Estimated by a model fitted to DFT

Within surrogate HSE06, a tellurium–calcium defect pair (Te_N–Ca_Ga) in alpha-gallium nitride is found to have a binding energy (positive if they attract) (Ca_Ga(-1) + Te_N(+1) → Ca_Ga–Te_N(0)) of 0.59 eV.